Q: What does ML-r2SCAN+rVV10 give for the (1 0 0) surface of Ce1 Pa1 Te2 (Pm3̄m, No. 221)?
A: The γ_surf is 0.9 J m⁻².